According to ML-r2SCAN+U, Y2CrF6 (P-3m1) has a density of states effective mass of holes of 15 m0.

According to ML-r2SCAN+rVV10, Sn14H14N4O4 (P-1) has a density of states effective mass of holes of 1.8 m0.

According to ML-r2SCAN, triclinic Ba1 Cu1 O7 V2 (P-1, No. 2) has a density of states effective mass of holes of 11 m0.

At the ML-r2SCAN level, monoclinic Ga6 O15 Y4 (C2/c, No. 15) shows a density of states effective mass of holes of 9 m0.

At the ML-r2SCAN+U level, triclinic As6 Mn3 Ni2 O24 Sb1 (P-1, No. 2) shows a density of states effective mass of holes of 5 m0.

At the ML-r2SCAN level, tetragonal At2 La6 O18 Sr1 Zn3 (I4/mmm, No. 139) shows a density of states effective mass of holes of 2.6 m0.

According to ML-r2SCAN+rVV10, triclinic Ge1 H4 N8 O4 (P1, No. 1) has a density of states effective mass of holes of 11 m0.

According to ML-r2SCAN+U, FeCoP4N2O16 (R3m) has a density of states effective mass of holes of 9 m0.

According to ML-r2SCAN, RbLiU2S5 (P1) has a density of states effective mass of holes of 7 m0.

At the ML-r2SCAN level, ZrSnGe2S9 (P-1) shows a density of states effective mass of holes of 3.5 m0.

According to ML-r2SCAN, tetragonal Ag3 Ca2 F12 Fe2 (P4_32_12, No. 96) has a density of states effective mass of holes of 20 m0.

At the ML-r2SCAN+rVV10 level, orthorhombic Ag3 Gd2 K3 Te7 (Cmc2_1, No. 36) shows a density of states effective mass of holes of 1.0 m0.

At the ML-r2SCAN level, monoclinic Ca1 Na4 O6 U1 (C2/m, No. 12) shows a density of states effective mass of holes of 8 m0.

According to ML-r2SCAN+rVV10, triclinic C30H26MnSb4O4S2 (P-1, No. 2) has a density of states effective mass of holes of 10 m0.

At the ML-r2SCAN+U+rVV10 level, monoclinic Br6 Ge1 Nb2 (C2/m, No. 12) shows a density of states effective mass of holes of 4 m0.

According to ML-r2SCAN+U, monoclinic Cl6 I2 Rb3 U1 (C2/m, No. 12) has a density of states effective mass of holes of 6 m0.

According to ML-r2SCAN+U+rVV10, BaGaCl5 (C2/c) has a density of states effective mass of holes of 7 m0.

At the ML-r2SCAN level, hexagonal Na1 O6 Rb3 Zr2 (P-62c, No. 190) shows a density of states effective mass of holes of 9 m0.

At the ML-r2SCAN+U level, orthorhombic Bi1 Ca2 Fe1 O5 (Cmc2_1, No. 36) shows a density of states effective mass of holes of 5 m0.

According to ML-r2SCAN, monoclinic La1 Li1 Pa1 S5 Tl1 (C2, No. 5) has a density of states effective mass of holes of 1.3 m0.

According to ML-r2SCAN+rVV10, monoclinic B1 H1 S1 (C2/m, No. 12) has a density of states effective mass of holes of 2.8 m0.

According to ML-r2SCAN+rVV10, monoclinic Pb1 S4 Si1 (P2_1/m, No. 11) has a density of states effective mass of holes of 1.8 m0.

According to ML-r2SCAN+rVV10, rhombohedral Bi3 Rb3 S8 Zr1 (R-3m, No. 166) has a density of states effective mass of holes of 5 m0.

At the ML-r2SCAN+rVV10 level, rhombohedral Cl6 Li1 Sc2 (R3, No. 146) shows a density of states effective mass of holes of 7 m0.